Estimates, from a fitted model

Columns: ML-estimated bulk modulus [gigapascals]; ML-estimated thermal expansion coefficient [10⁻⁶/K]; ML-estimated enthalpy of formation from the elements [eV/atom]
NdZr15Sn12P2Ru2 = 112, 10.7, -0.81
Te5As4 = 36.7, 17.8, -0.06
Rb9H15Pd2Pt7 = 29.7, 24.0, -0.33
SrHo4Cr2O10 = 167, 9.4, -3.42